Estimates, from a fitted model

For each compound: ML-estimated total thermal conductivity [W/(m K)]; ML-estimated bulk modulus [GPa]
CdCuCl4 1.20, 22.9
Bi<sub>4</sub>GeS<sub>7</sub> 0.72, 41.8
GeSbTe3 0.69, 35.5
monoclinic Ba<sub>3</sub>InSb<sub>3</sub> (space group P2<sub>1</sub>/c) 0.80, 30.1
Ce<sub>3</sub>Ti<sub>0.9</sub>Ir<sub>0.1</sub>O<sub>0.87</sub> 1.24, 62
CoNb<sub>2</sub>Se<sub>4</sub> 1.88, 83
Cu<sub>2</sub>SrTe<sub>2</sub> 1.09, 48.7
Ir0.6Co0.4Sb3 9.0, 108